Ti$_{4}$Mn$_{5}$Al (space group P4/mmm); ML-r2SCAN, from the Fermi surface; average plasma frequency 3.9 eV
OCuIn6 (space group P4/mmm); ML-DFT (r2SCAN); Drude plasma energy ħΩ_p 5.9 eV
Sr$_{2}$Nb (space group Pnma); ML-r2SCAN+rVV10; Drude plasma energy ħΩ_p 1.9 eV
TiNbPdW (space group F-43m); ML-DFT (r2SCAN); Drude plasma energy ħΩ_p 4.7 eV
BaNiSi (space group P2$_{1}$/c); ML-DFT (r2SCAN); Drude plasma energy ħΩ_p 2.0 eV
Ba2MgZn (space group P4/mmm); ML-DFT (r2SCAN); Drude plasma energy ħΩ_p 3.9 eV
V$_{5}$NiTe$_{6}$Pt$_{9}$ (space group P4/mmm); ML-DFT (r2SCAN); Drude plasma energy ħΩ_p 2.4 eV
RhFeCu$_{3}$ (space group C2/m); ML-DFT (r2SCAN); Drude plasma energy ħΩ_p 4.4 eV
ordered Ta$_{2}$Ge$_{0.5}$Si$_{0.5}$ (space group P4/mcc); ML-DFT (r2SCAN); Drude plasma energy ħΩ_p 3.4 eV
Ca$_{2}$Ru$_{2}$B$_{2}$N (space group C2/m); ML-DFT (r2SCAN); Drude plasma energy ħΩ_p 3.4 eV
Hf3Si4AsTe (space group Pmmn); ML-DFT (r2SCAN); Drude plasma energy ħΩ_p 3.7 eV
TeNbFeSi$_{2}$ (space group C2/m); ML-DFT (r2SCAN); Drude plasma energy ħΩ_p 1.8 eV
SrNiCuSi (space group P6$_{3}$mc); ML-DFT (r2SCAN); Drude plasma energy ħΩ_p 5.2 eV
ordered LaPt$_{2}$Ge$_{0.5}$Si$_{1.5}$ (space group P-4m2); ML-DFT (r2SCAN); Drude plasma energy ħΩ_p 4.6 eV
Y$_{3}$IrIn$_{3}$Si$_{2}$ (space group P-62m); ML-DFT (r2SCAN); Drude plasma energy ħΩ_p 2.8 eV
YMnFeSn$_{3}$ (space group I4mm); ML-DFT (r2SCAN); Drude plasma energy ħΩ_p 2.9 eV
Y$_{6}$AuSe$_{4}$ (space group Cmcm); ML-r2SCAN+rVV10; Drude plasma energy ħΩ_p 2.4 eV
Mg$_{4}$CoIn (space group Immm); ML-DFT (r2SCAN); Drude plasma energy ħΩ_p 3.3 eV
Hf5Co5Si2Ge3 (space group P-62m); ML-DFT (r2SCAN); Drude plasma energy ħΩ_p 2.0 eV
Mo$_{2}$CoIr$_{2}$CuGa$_{2}$ (space group I4mm); ML-DFT (r2SCAN); Drude plasma energy ħΩ_p 3.3 eV
Ca$_{3}$LaV$_{4}$O$_{12}$ (space group Pm); ML-r2SCAN+U; Drude plasma energy ħΩ_p 1.6 eV
Zr$_{3}$Ni$_{14}$Sn$_{3}$Pt$_{2}$ (space group F-43m); ML-DFT (r2SCAN); Drude plasma energy ħΩ_p 2.1 eV
Mn$_{2}$FeAl$_{3}$ (space group P4/mmm); ML-DFT (r2SCAN); Drude plasma energy ħΩ_p 3.5 eV
Y3CuZn8 (space group P3m1); ML-DFT (r2SCAN); Drude plasma energy ħΩ_p 3.1 eV